Surrogate-model predictions

1. tetragonal NbTe4(111) on hexagonal PrBr3(10-10): ML-predicted r²SCAN+rVV10 (remark: this method failed a lab check: work of separation) work of separation per unit area 0.24 J m⁻²
2. Im-3m Ta(111) on Pm-3m TaIr3(111): ML-predicted r²SCAN+rVV10 work of separation per unit area 4.86 J m⁻²
3. Sc(0001) coating on BeO(11−20) (wurtzite structure): ML-predicted r²SCAN+rVV10 (remark: this method failed a lab check: a work of adhesion's change between two substrates) interface separation energy 1.27 J m⁻²
4. hexagonal Hf(10-11) on hexagonal BN(0001): ML-predicted r²SCAN+rVV10 (remark: this method failed a lab check: work of separation) work of separation per unit area 0.41 J m⁻²
5. La(001) on CeO2(110) (fluorite structure): ML-predicted r²SCAN+rVV10 (remark: this method failed a lab check: a work of adhesion's change between two substrates) interface separation energy 2.33 J m⁻²
6. tetragonal WSi2(001) on tetragonal NbP(103): ML-predicted r²SCAN+rVV10 work of separation per unit area 2.55 J m⁻²
7. orthorhombic Co2Si(001) on rhombohedral AgScO2(01-12): ML-predicted r²SCAN+rVV10 (remark: this method failed a lab check: work of separation) work of separation per unit area 1.48 J m⁻²
8. cubic ThN(100) on marcasite-type CuSe2(010): ML-predicted r²SCAN+rVV10 work of separation per unit area 2.46 J m⁻²
9. B27-TiB(101) on hexagonal Cd(0001): ML-predicted r²SCAN+rVV10 work of separation per unit area 2.64 J m⁻²
10. C2/m Nb2Se(001) on C2/m In2Ge2O7(010): ML-predicted r²SCAN+rVV10 (remark: this method failed a lab check: work of separation) work of separation per unit area 1.2 J m⁻²
11. trirutile MgTa2O6(101) on ε-ZnO2H2(001): ML-predicted r²SCAN+rVV10 work of separation per unit area 1.51 J m⁻²
12. hexagonal LaCu2(10-10) on orthorhombic Ba2ZnBi2(110): ML-predicted r²SCAN+rVV10 (remark: this method failed a lab check: work of separation) work of separation per unit area 1.02 J m⁻²
13. Pm-3m ErMg(100) on P42/n Nb3Si(100): ML-predicted r²SCAN+rVV10 work of separation per unit area 3.28 J m⁻²
14. Cd(0001) on TiSi2(001) (C49 structure): ML-predicted r²SCAN+rVV10 (remark: this method has passed no lab check, and failed one on pairs that react) interface separation energy 1.29 J m⁻²
15. Pmmn TaNi3(010) on Fm-3m DyH2(110): ML-predicted r²SCAN+rVV10 work of separation per unit area 2.92 J m⁻²
16. hexagonal TaSi2(10-11) on orthorhombic Ca2Ge(001): ML-predicted r²SCAN+rVV10 (remark: this method failed a lab check: work of separation) work of separation per unit area 1.9 J m⁻²
17. monoclinic Nb2Se(100) on orthorhombic TlI(010): ML-predicted r²SCAN+rVV10 (remark: this method failed a lab check: work of separation) work of separation per unit area 0.72 J m⁻²
18. tetragonal SrGa4(103) on TiSi2(001) [Cmcm]: ML-predicted r²SCAN+rVV10 work of separation per unit area 1.56 J m⁻²
19. hexagonal LaGa2(0001) on tetragonal MgH2(100): ML-predicted r²SCAN+rVV10 (remark: this method failed a lab check: work of separation) work of separation per unit area 1.04 J m⁻²
20. Pbcn W2C(010) on I4/mcm Nb5Ge3(110): ML-predicted r²SCAN+rVV10 work of separation per unit area 5.11 J m⁻²
21. hexagonal Pd2Ge(10-10) on tetragonal VNi3(001): ML-predicted r²SCAN+rVV10 work of separation per unit area 4.17 J m⁻²
22. Immm Ti3B4(001) on Pm-3m MgPd(110): ML-predicted r²SCAN+rVV10 work of separation per unit area 2.58 J m⁻²
23. bcc Cr(111) on fcc Cu(111): ML-predicted r²SCAN+rVV10 work of separation per unit area 2.96 J m⁻²
24. Fm-3m Co(110) on C2221 Y3TaO7(110): ML-predicted r²SCAN+rVV10 (remark: this method failed a lab check: work of separation) work of separation per unit area 1.58 J m⁻²